Values estimated by a neural network for possibly hypothetical materials

[ML-r²SCAN+rVV10] LaPRu₃Sc (121) [Immm]: work function = 3.7 eV